# Surrogate-model predictions for real and hypothetical materials (not calculations)

compound	space group	system	theory	remark	result
GeSnSr2Te4	P2/m	-	ML-r2SCAN+rVV10	-	effective mass of a hole (m*h) 0.6 mₑ
N5NbTa2Zr2	C2/m	(0 1 0) surface	ML-DFT-r2SCAN	-	vacuum work function 2.6 eV
Th2AlC2	I4/mmm	(103) surface	an ML model of the study of adsorption in HSE06 (starting from r2SCAN+rVV10's structures)	-	oxygen adsorption energy calculated with the HSE06 hybrid functional -2.8 eV
LaLu2Sc3B6O18	C2/c	-	ML-DFT-HSE06	-	estimated bandgap 6.3 eV
AgCd2AlSe4	I-42m	-	ML-r2SCAN+rVV10, without spin-orbit coupling, over all directions	-	electron band mass 0.15 mₑ
B6H6K2	Fm-3m	-	ML-DFT-r2SCAN	without LO-TO splitting	ω_max(Γ) 2604 cm^-1
amorphous Be0.6Zr0.4O1.4 on a ML WSe2 substrate	-	-	ML-r2SCAN with hybrid band edges	a learned potential made the glass; this method failed a lab check	conduction band offset (Be0.6Zr0.4O1.4 minus WSe2) 1.8 eV
non-crystalline Sb12Ga5Se83	-	-	ML-r2SCAN+D3	a learned potential made the glass	formation energy per atom (ΔEf) 0.0 eV atom⁻¹
Ti5Ga5B2Rh3	P21/m	-	ML-DFT-r2SCAN	-	intraband plasma frequency 2.2 eV
Ga2Mg12Pd3Ru2Sc3	P1	-	ML-DFT-r2SCAN	-	bulk elastic modulus 70 GPa
Ge5Hf5P5Ti2Zr3	P-1	-	ML-DFT-r2SCAN	-	formation energy -1.1 eV atom⁻¹
Ga3Ge4Ni	R-3m	-	ML-DFT-r2SCAN	-	bulk elastic modulus 78 GPa
Hf2ZnP	P21/m	-	ML-DFT-r2SCAN	-	shear modulus μ 93 GPa
ZnSc2Al2	I4/mmm	-	ML-DFT-r2SCAN	-	bulk elastic modulus 82 GPa
ordered Ge0.25Si0.75	P-4m2	Cr_Ge defect	ML-r2SCAN with HSE06 band edges	further charges may be stable	transition level ε(0/-) measured from the VBM 0.8 eV
BaGa2O8Zr2	C2/c	K_Ba defect	ML-r2SCAN with HSE06 band edges	further charges may be stable	transition level ε(0/-) measured from the VBM 1.2 eV
MgMo2O7	C2/m	-	ML-DFT-r2SCAN	-	formation energy -2.3 eV atom⁻¹
Co5Fe	I4/mcm	single Fe ↔ Co site swap, charge: 0	ML-DFT-r2SCAN	-	close anti-site pair energy 0.0 eV
CsAlSi3As4	P2	Ca on Cs's site	an ML model of the study of a defect (r2SCAN+rVV10, against HSE06's band edges)	further charges may be stable	mid-gap defect formation energy in the most favourable chemical-potential limit 1.5 eV
OSe	P1	Cl on Se's site	ML-r2SCAN+rVV10 with HSE06 band edges	further charges may be stable	transition level ε(+/0) measured from the VBM 0.8 eV
Hf(0001)/ML ZrSe2	-	-	ML-r2SCAN+rVV10 with HSE06 band edges	this method failed a lab check	φBn 0.4 eV
GaAs/GaAs1−xSbx (x = 0.4375) heterojunction, (110) orientation, at the in-plane lattice constant of In0.5Al0.5P	-	-	ML-HSE06+SOC	this method failed a lab check	conduction band offset ΔEc (positive if lower in GaAs) 0.1 eV
Ni2P2S7	R-3	-	ML-r2SCAN+U and HSE06	-	εs 9
amorphous SiO2/HfO2 stack with an oxide layer whose cations are 75% beryllium and 25% niobium	-	-	ML-DFT-r2SCAN	a learned potential made the glass; this method failed a lab check; the HfO2 is largely crystalline	threshold voltage shift ΔVth 0.09 V